Read every value below as a machine-learned estimate of what the stated method would give, not as a calculation or measurement. Some random noise has been added.

Checked the ML-r2SCAN separation energy per unit area (after relaxation, impurity kept on the side that minimizes the energy) for Sb(0001) deposited over 5.4 atoms/nm² of S on LaGaO3(120) (orthorhombic perovskite structure) (remark: not checked against measurements) and got 0.17 J/m².
Our ML-r2SCAN estimate of the relaxed work of separation (cost per unit area of detaching the film, with the impurity on the more favourable face) for an overlayer of Rh(111) on Li3PO4(110) (lithiophosphate structure) with O at a coverage of 0.42 ML at the buried interface (remark: not checked against measurements) is 0.10 J/m².
If ML-r2SCAN+rVV10 is used for fluorite-type CoSi2(110) coated with Sb(0001), with 4.2 H atoms per square nanometre at the boundary (remark: this method has passed no lab check, and failed one on pairs that react), the resulting work of separation after relaxation is 1.11 J/m².
Q: What is the ML-r2SCAN+rVV10 relaxed separation energy per unit area for BaO-ended cubic perovskite-type BaSnO3(001) coated with Ir(111), with a sheet density of 8.8e14 F atoms per cm² at the boundary (remark: this method failed a lab check: a work of adhesion's change between two substrates)? A: 1.1 J/m2.
The table lists the ML-r2SCAN+rVV10 relaxed film-substrate work of separation for Ni(111) deposited over 1/2 ML of Zr on Hf-ended orthorhombic perovskite-type SrHfO3(101) (remark: this method failed a lab check: a work of adhesion's change between two substrates) as 2.1 J/m².
Question: For the interface between Ni(111) and BaF2(111) (fluorite structure) containing 12.2 atoms/nm² of C (remark: not checked against measurements), what is the interfacial work of separation (both surfaces relaxed, impurity retained by the one that binds it more strongly) in ML-r2SCAN? Answer: 0.3 J/m2.
The table lists the ML-r2SCAN relaxed work of adhesion for an overlayer of Ce(001) on Zr-ended ZrB2(0001) (aluminium diboride structure) with O at 1.30 monolayer coverage at the buried interface (remark: not checked against measurements) as about 2.65 J/m².
Going by ML-r2SCAN, the relaxed separation work for the NiAl(110)/rhombohedral perovskite-type LaAlO3(10-10) boundary decorated with a sheet density of 1.1e15 Cl atoms per cm² (remark: not checked against measurements) should be about 0.52 J/m2.
With exchange and correlation described by ML-r2SCAN, the relaxed work of separation (impurity left on the energetically preferred surface) for Au(111) deposited over 1.2e15 atoms/cm² of F on Sc2O3(110) (bixbyite structure) (remark: not checked against measurements) is 1.2 J/m2.
Evaluating the relaxed work of adhesion for the Al(001)/TiSi2(001) (C49 structure) boundary decorated with Zr impurities at 3.2e14 cm⁻² (remark: this method has passed no lab check, and failed one on pairs that react) with ML-r2SCAN+rVV10 gives 2.8 J/m2.
